Surrogate-model predictions

Task: estimate the ML-estimated r2SCAN+rVV10 result for Immm Nb3B4(001) on P4/nmm PbClF(001) (remark: this method failed a lab check: work of separation).
Answer: W_sep 1.2 J m-2

Q: What does ML-estimated r2SCAN+rVV10 give for hexagonal NbN(10-11) deposited on hexagonal Ti2InN(0001)?
A: The W_sep is 4.16 J m-2.